Estimates for ideal, clean interfaces

Within ML-predicted r2SCAN+rVV10, P63/mmc WS2(0001) on Pnma YScO3(110) is found to have a work of interfacial separation of 0.35 J m⁻².
Within ML-predicted r2SCAN+rVV10, the orthorhombic Pd3Te2(110)/trigonal Sm2O2S(0001) interface (remark: this method failed a lab check: work of separation) is found to have a work of interfacial separation of 0.72 J m⁻².
RuAl(110)/LaInO3(010) (orthorhombic perovskite type) was studied in ML-predicted r2SCAN+rVV10 (remark: this method failed a lab check: a work of adhesion's change between two substrates), where its work of separation (WoS) equals 2.55 J m⁻².
Within ML-predicted r2SCAN+rVV10, CuAu(101) on MgWO4(−111) (wolframite structure) (remark: this method failed a lab check: a work of adhesion's change between two substrates) is found to have a work of separation (WoS) of 0.6 J m⁻².
Within ML-predicted r2SCAN+rVV10, the pyrochlore Bi2Ir2O7(111)/trigonal SnS2(0001) interface (remark: this method failed a lab check: work of separation) is found to have a work of interfacial separation of 1.03 J m⁻².
Within ML-predicted r2SCAN+rVV10, the orthorhombic Pd7Se4(010)/orthorhombic LaRh(010) interface is found to have a work of interfacial separation of 2.62 J m⁻².
Within ML-predicted r2SCAN+rVV10, AgMg(110)/NbC(001) (rock salt type) (remark: this method has passed no lab check, and failed one on pairs that react) is found to have a work of separation (WoS) of 1.58 J m⁻².
the hexagonal WC(11-20)/orthorhombic TiSi(110) interface was studied in ML-predicted r2SCAN+rVV10, where its work of interfacial separation equals 3.87 J m⁻².
the hexagonal AlB2(10-12)/cubic TiN(100) interface was studied in ML-predicted r2SCAN+rVV10, where its work of interfacial separation equals 1.86 J m⁻².
the cubic YZn(110)/cubic ZnGa2O4(110) interface was studied in ML-predicted r2SCAN+rVV10 (remark: this method failed a lab check: work of separation), where its work of interfacial separation equals 2.9 J m⁻².
the rhombohedral TlSbTe2(0001)/orthorhombic MgB4(100) interface was studied in ML-predicted r2SCAN+rVV10, where its work of interfacial separation equals 0.45 J m⁻².
the TiSi2(010) (Cmcm)/orthorhombic BaSiO3(001) interface was studied in ML-predicted r2SCAN+rVV10 (remark: this method failed a lab check: work of separation), where its work of interfacial separation equals 1.01 J m⁻².
Within ML-predicted r2SCAN+rVV10, W(110)/MoO2(100) (tugarinovite type) (remark: this method has passed no lab check, and failed one on pairs that react) is found to have a work of separation (WoS) of 2.8 J m⁻².
the hexagonal WC(10-10)/tetragonal FePt(101) interface was studied in ML-predicted r2SCAN+rVV10, where its work of interfacial separation equals 3.78 J m⁻².
Within ML-predicted r2SCAN+rVV10, the cubic La(111)/cubic BP(100) interface (remark: this method failed a lab check: work of separation) is found to have a work of interfacial separation of 3.27 J m⁻².
Within ML-predicted r2SCAN+rVV10, I4/mmm TaNi2(112) on Pm-3m ScAl3(100) is found to have a work of interfacial separation of 4.3 J m⁻².